{"compound": "Pd6Mg3As4S12", "space_group": "#146", "system": "substitutional Ni on the Pd site", "method": "an ML model of the study of a defect (r2SCAN, against HSE06's band edges)", "remark": "further charges may be stable", "defect's formation energy in mid-gap, under the growth that favours it [eV]": 0.2}